Estimated by a model fitted to DFT

Formula & Theory & Remark & Result \\
\hline
BaNbO$_3$(100)/BaSrTi$_2$O$_6$(110) [perovskite (100)] & ML-r2SCAN+rVV10 & this method failed a lab check: work of separation & work of separation per unit area 3.01 J m-2 \\
InN(11$\bar{2}$0)/InGaO$_3$(11$\bar{2}$0) & ML-r2SCAN+rVV10 & - & work of separation per unit area 2.71 J m-2 \\
LaZn(100)/ScGe(111) & ML-r2SCAN+rVV10 & - & work of separation per unit area 2 J m-2 \\
Ia-3 Tm2O3(110) on Pnma GdAlO3(001) & ML-r2SCAN+rVV10 & - & work of separation per unit area 2.37 J m-2 \\
V(110) on Nb2C(01−11) (anti-CdI2 structure) & ML-r2SCAN+rVV10 & this method has passed no lab check, and failed one on pairs that react & interface separation energy 4.67 J m-2 \\
Ti$_8$C$_5$(0001)/Fe(111) & ML-r2SCAN+rVV10 & - & work of separation per unit area 4.24 J m-2 \\
BaNbO$_3$(100)/RbLuSe$_2$(10$\bar{1}$1) & ML-r2SCAN+rVV10 & this method failed a lab check: work of separation & work of separation per unit area 0.69 J m-2 \\
Ag(111)/NaTaO$_3$(120) (orthorhombic perovskite structure) & ML-r2SCAN+rVV10 & this method failed a lab check: a work of adhesion's change between two substrates & interface separation energy 0.51 J m-2 \\
TiAlN$_2$(001) [rock salt (100)]/Zr$_2$Si(001) & ML-r2SCAN+rVV10 & - & work of separation per unit area 3.35 J m-2 \\
Pnma NiSi(001) on Pnma MoGe2(101) & ML-r2SCAN+rVV10 & - & work of separation per unit area 3.29 J m-2 \\
TiRu(100)/Sr$_3$As$_4$(010) & ML-r2SCAN+rVV10 & this method failed a lab check: work of separation & work of separation per unit area 3.01 J m-2 \\
Pt(100)/FeSe$_2$(101) & ML-r2SCAN+rVV10 & this method failed a lab check: work of separation & work of separation per unit area 2.32 J m-2 \\
NiAs(10$\bar{1}$1)/RbYS$_2$(11$\bar{2}$0) & ML-r2SCAN+rVV10 & this method failed a lab check: work of separation & work of separation per unit area 1.07 J m-2 \\
wurtzite CuI(10$\bar{1}$0)/PbS(100) & ML-r2SCAN+rVV10 & - & work of separation per unit area 0.36 J m-2 \\
AcOCl(001)/FeGa$_3$(001) & ML-r2SCAN+rVV10 & - & work of separation per unit area 0.45 J m-2 \\
R-3m RbHoSe2(0001) on P-3m1 Ac2O3(0001) & ML-r2SCAN+rVV10 & - & work of separation per unit area 0.16 J m-2 \\